{"compound": "interface of β-(AlxGa1−x)2O3 (x = 0.125) with β-Ga2O3, coherently strained to (001)-oriented β-Al1.5In0.5O3", "method": "an ML model of a dielectric-dependent hybrid + spin-orbit coupling", "remark": "this method failed a lab check", "band offset VBM(β-Al0.25Ga1.75O3) − VBM(β-Ga2O3) [eV]": 0.00}
{"compound": "Ca0.5Pb0.5Zr0.5Hf0.5O3/KNbO3 on NdScO3(001)", "method": "an ML model of a dielectric-dependent hybrid + spin-orbit coupling", "remark": "this method failed a lab check", "band offset VBM(Ca0.5Pb0.5Zr0.5Hf0.5O3) − VBM(KNbO3) [eV]": 0.88}